compound	symmetry	functional	plasma frequency [eV]
Zr3Ga6Pd9Pt8	Cmmm	ML-DFT (r2SCAN)	3.01
orthorhombic Sr<sub>4</sub>Nb<sub>3</sub>Rh<sub>4</sub>C<sub>6</sub>	Cmmm, orthorhombic	ML-DFT (r2SCAN)	2.87
tetragonal Ca<sub>2</sub>CuGa<sub>7</sub>	P4mm, tetragonal	ML-DFT (r2SCAN)	4.96
tetragonal ThRh<sub>2</sub>Si<sub>2</sub>	I4/mmm, tetragonal	ML-DFT (r2SCAN)	4.06